Surrogate-model predictions for known or invented materials (not first-principles results):

Ra2Pb(PO4)2 (R-3m), (11-20) surface
functional: ML-r2SCAN
surface energy σ: 0.54 J/m2

trigonal Ca1 S4 Zn3(011̄3) surface (P3m1)
functional: ML-r2SCAN
surface energy σ: 0.45 J/m2